Source of all values: a machine-learned model estimating the named method's output, not calculations or measurements. Some random noise has been added.

We consider a defect pair in LaAlO3 with Be at a site normally held by Al next to the Bi-on-O substitution (remark: all defects neutral), for which the ML-predicted HSE06 pairwise binding energy is 3.2 eV.
The ML-predicted HSE06 prediction for the neutral binding energy (referenced to the two isolated neutral defects, positive if pairing is favoured) of Si2N2O containing an extra vanadium atom between lattice sites and Sb on the O sublattice as nearest neighbours is 4.06 eV.
Result for the 1NN complex of one H atom in place of a host Te atom with a single Bi atom replacing Cd in zinc-blende CdTe, ML-predicted HSE06 level, binding energy (separated minus paired, all defects neutral): 1.6 eV.
For the defect-pair binding energy (all species neutral, positive for attraction) for the F_O substitutional defect paired with S substituting for O at nearest-neighbour distance in InGaZnO4, the ML-predicted HSE06 value is about 0.3 eV.
The defect-defect binding energy for GeO2 (P3121) containing Ta on the Ge sublattice and W on the Ge sublattice as nearest neighbours (remark: all defects neutral), according to ML-predicted HSE06, is about 2.5 eV.
ML-predicted HSE06 pair dissociation energy (energy needed to split the neutral pair into isolated neutral defects) for wurtzite ZnO with Co on the Zn sublattice sitting right next to one Sn atom in place of a host Zn atom: 0.9 eV.
The ML-predicted HSE06 number for the pair binding energy (energy of the isolated neutral defects minus that of the neutral pair) of the Hf vacancy and Al at a site normally held by Hf side by side in Hf0.5Zr0.5O2 in hafnia's polar orthorhombic form, with Hf and Zr in alternate (001) planes is about 0.72 eV.
Estimated binding energy for orthorhombic Si2N2O containing a single Pt interstitial and the Sb_N substitutional defect as nearest neighbours (remark: all defects neutral) (ML-predicted HSE06): 1.77 eV.
Density functional theory with ML-predicted HSE06 puts the defect binding energy (pair and separate parts all uncharged, positive means bound) for the nearest-neighbour configuration of one Zn atom in an interstitial position and Sn substituting for Ti in tetragonal SrTiO3 at about 0.7 eV.
System: the nearest-neighbour configuration of a single C atom replacing Sn and one Fe atom in an interstitial position in litharge-type SnO; functional: ML-predicted HSE06; defect binding energy (pair and separate parts all uncharged, positive means bound): 1.1 eV.
The ML-predicted HSE06 data give the neutral-state binding energy for a complex of a single O interstitial and an interstitial N atom at nearest-neighbour separation in SiC (P63mc) as about 1.33 eV.
